Surrogate-model predictions

ML-estimated DFT-HSE06 gives the yttrium–zinc complex (Y_{Al}–Zn_{Al}) in wurtzite aluminum nitride (remark: shallow levels aren't counted) a (0/1-) level relative to the valence band maximum of 1.02 eV.